# Machine-learning estimates for materials that may not exist

## YZr24Rh5 (space group No. 227), neutral rhodium vacancy, rhodium-rich environment
ML-r²SCAN results
ΔE_f: 3.38 eV

## MgPt5P (space group No. 123), neutral platinum vacancy, platinum-rich environment
ML-r²SCAN results
ΔE_f: 1.24 eV

## BiPO4 (space group No. 152), neutral phosphorus vacancy, phosphorus-rich environment
ML-r²SCAN results
ΔE_f: 12.18 eV

## PtMg2 (space group No. 58), neutral magnesium vacancy, magnesium-rich environment
ML-r²SCAN results
ΔE_f: 1.81 eV

## La2Au3Pd (space group No. 69), neutral palladium vacancy, palladium-rich environment
ML-r²SCAN results
ΔE_f: 1.25 eV

## YVMnGe2 (space group No. 119), neutral manganese vacancy, manganese-rich environment
ML-r²SCAN results
ΔE_f: 1.25 eV

## Ir6Sn5Ca2 (space group No. 189), neutral iridium vacancy, iridium-rich environment
ML-r²SCAN results
ΔE_f: 0.24 eV

## KAgYTaO5 (space group No. 129), neutral tantalum vacancy, tantalum-rich environment
ML-r²SCAN results
ΔE_f: 13.77 eV